{"compound": "CrLiO₁₄P₄V", "space_group": "Pmm2", "system": "Nb_P", "method": "ML-r2SCAN with HSE06 band edges", "remark": "further charges may be stable", "(1+/0) CTL above the VBM [eV]": 1.02}